# Approximate values from a learned model for known or invented materials (not first-principles results)

ML-r2SCAN+rVV10 run on tetragonal YSi2(001) on top of orthorhombic ScGe(010) (remark: this method failed a lab check) finished: work of separation = 1.9 J/m²
ML-DFT (r2SCAN) run on Zr [P63/mmc], dilute Y solute finished: heat of solution from its element = 0.4 eV
ML-DFT (r2SCAN) run on Be in Ni at 800 K finished: free energy of segregation to grain boundaries = -0.4 eV
ML-r2SCAN+rVV10 run on Rb2Sn2S3 [I213] finished: estimated band gap = 1.5 eV